A fitted model's guesses for materials that may not exist (not first-principles results):

tetragonal Tl₂CdSiSe₄ (I4̄2m, No. 121) by ML-r2SCAN+rVV10 shifted to the HSE06 gap -> birefringence at 589 nm 0.23
monoclinic CsNaHgBr₄ (P2₁/m, No. 11) by ML-r2SCAN+rVV10 shifted to the HSE06 gap -> birefringence at 589 nm 0.07
Mn2TaO4 (Pbam) by ML-r2SCAN shifted to the HSE06 gap -> birefringence at 589 nm 0.22
monoclinic Cs₃K₃Ca₁₆Sb₄As₈ (Cc, No. 9) by ML-r2SCAN+rVV10 shifted to the HSE06 gap -> birefringence at 589 nm 0.14